Estimates, from a fitted model

For each compound: ML-estimated C_11 [GPa]; ML-estimated Debye temperature [kelvin]; ML-estimated thermal conductivity [W/(m K)]
Ba3CoP2O9 | 141 374 2.24
Pd₀.₆Pt₀.₄ | 298 265 64
SrZn₂Re₂F₁₄ | 86 287 1.16
Zn₀.₆₂₉Co₀.₁₁₁Fe₀.₁₈Mg₀.₀₈Al₂O₄ | 293 752 7.0
promethium sesquisulfide | 127 309 2.05
K₄Rb₃HSe₃O₁₃ | 43.2 238 0.85
GdPPdO₆ | 237 419 4.70
BaPdF₄ | 68 219 1.88
Ge0.8Sn0.2 | 115 309 7.9
La₂₁Sn₇Ti₈C₁₂ | 121 263 1.81
P₃Mo₅ | 381 460 14.0
Ba(AsO3)2 | 207 413 4.90
Ni₀.₆₆V₀.₃₄ | 296 476 45.8
InAsS₄ | 36.2 203 2.06
CeRhSc5 | 88 255 1.55
Pd₂.₈Au₀.₂Pb (space group Pm3̄m) | 190 236 7.0
Nd₂Zr₃Te₆N₂O₃₂ | 135 360 1.61
CsAl₆ | 88 346 21.6
germanium carbide | 399 741 536
ZrPt₀.₄Ni₁.₆Ga | 203 265 7.7
Pm₀.₉₄Na₀.₀₆ | 51 154 6.7
Na₂TiGeS₅ | 52 282 1.14
Zr(TeO₄)₂ | 265 489 5.6
Dy₀.₂₅Gd₀.₇₅ | 67 174 6.8
Pd0.966Bi0.034 | 225 255 47.9
KCa₂Br₅ | 34.8 160 1.07
ErP₀.₂V₀.₈O₄ | 251 430 5.8
Fe0.8015Mn0.1414O | 233 455 4.02
Ca₃Ho₂Si₃O₁₂ | 214 552 3.79
Ti3MnSi3Ge | 293 548 5.5
K₀.₁Cs₀.₉Br | 32.1 143 0.66
SrIn₁₂Ru₄ | 145 249 4.98